Surrogate-model predictions

surrogate r2SCAN+rVV10 predicts that KCl (100) [Fm-3m]/ScPtSb (110) [F-43m] has a work of separation of 0.52 J/m^2.
surrogate r2SCAN+rVV10 gives Bi (0001)/TiAl-terminated Ti₃AlC (001) (antiperovskite type) (remark: this method has passed no lab check, and failed one on pairs that react) a work of separation of 1.19 J/m^2.